In place of calculations or measurements, all entries below give a machine-learned model's estimate of what the named method would yield. Some random noise has been added.

For the work of separation (relaxed separated slabs minus the joined interface, per unit area, with the impurity on its preferred side) of a film of nickel monoaluminide (110) on tantalum nitride (112̄0) (ε-TaN structure) with N impurities at 2.9e14 cm⁻² at the interface (remark: not checked against measurements), estimated r2SCAN yields 1.12 J/m².
Q: What is the estimated r²SCAN+rVV10 work of separation for the ruthenium (0001)/hafnium oxide (1̄11) (baddeleyite structure) boundary decorated with 6.9e14 atoms/cm² of O (remark: this method failed a lab check: a work of adhesion's change between two substrates)? A: 1.51 J/m².
The work of separation after relaxation obtained with estimated r2SCAN for potassium (110) on molybdenum monocarbide (101̄1) (tungsten carbide structure) with H impurities at 3.3e14 cm⁻² where the two meet (remark: not checked against measurements) is about 0.79 J/m².
Result for CuAu (101) on Si-terminated lanthanum oxyorthosilicate (010) (X1 oxyorthosilicate structure) with an amount of F equivalent to 0.80 ML between them (remark: not checked against measurements), estimated r2SCAN level, film-substrate work of separation (including relaxation, with the impurity remaining on the surface where it is more stable): 1.0 J/m².
The short answer is that the estimated r2SCAN impurity-modified work of separation for alumina (112̄0) (corundum structure) coated with tantalum (110), with F at a coverage of 0.40 ML at the boundary (remark: not checked against measurements) is about 1.8 J/m².
Based on estimated r²SCAN+rVV10, the relaxed separation work (lower of the values for leaving the impurity on the film or on the substrate) for copper (001) bonded to N-terminated tantalum nitride (0001) (tungsten carbide structure) with F at 4.8 atoms per nm² in between (remark: this method has passed no lab check, and failed one on pairs that react) is estimated at 1.3 J/m².
Using estimated r²SCAN+rVV10, we find that the relaxed work of separation for yttrium (0001) on yttrium fluoride (010) (β-YF3 structure) with Cr at 1.20 monolayer coverage where the two meet (remark: this method failed a lab check: a work of adhesion's change between two substrates) is 0.8 J/m².
Estimated r2SCAN | the titanium nitride (001)/tungsten monoboride (112) (α-MoB structure) stack with a sheet density of 5.2e14 O atoms per cm² between the layers (remark: not checked against measurements) | relaxed work of separation (impurity left on the energetically preferred surface) | 0.5 J/m²
Estimated r²SCAN+rVV10 predicts the relaxed adhesion energy (work per area to split the interface, minimized over which surface keeps the impurity) for an overlayer of nickel monoaluminide (110) on magnesium fluoride (110) (rutile structure) with Mn at a coverage of 3/4 ML at the buried interface (remark: this method failed a lab check: a work of adhesion's change between two substrates) to be 0.5 J/m².
We consider a film of rhodium (111) on iridium oxide (110) (rutile structure) with a sheet density of 6.7e14 N atoms per cm² at the interface (remark: this method has passed no lab check, and failed one on pairs that react), for which the estimated r²SCAN+rVV10 relaxed work of separation is about 1.60 J/m².
The estimated r2SCAN number for the interfacial work of separation of the tin (100)/Ta-terminated tantalum diboride (0001) (aluminium diboride structure) interface after the addition of Cl impurities at 7.1e14 cm⁻² (remark: not checked against measurements) is 0.12 J/m².
Method: estimated r2SCAN; property: relaxed separation work; structure: rhodium (111)/titanium dioxide (101) (rutile structure) with Mg at 3.0 atoms per nm² between film and substrate (remark: not checked against measurements); value: 0.9 J/m².
For the work of separation for lead (111) deposited over B at 8.1 atoms per nm² on aluminum phosphate (101̄2) (berlinite structure) (remark: not checked against measurements), the estimated r2SCAN value is about 0.1 J/m².
Method: estimated r2SCAN; property: work of adhesion (energy per area to part the interface into relaxed surfaces, leaving the impurity where the energy is lower); structure: an interface holding an amount of Cr equivalent to 1/2 ML between ruthenium aluminide (110) and zirconia (111) (baddeleyite structure) (remark: not checked against measurements); value: 1.65 J/m².
With exchange and correlation described by estimated r²SCAN+rVV10, the relaxed separation work for lead (001) on nickel monosilicide (111) (MnP structure) with 1.1e15 B atoms per square centimetre where the two meet (remark: this method has passed no lab check, and failed one on pairs that react) is 0.9 J/m².
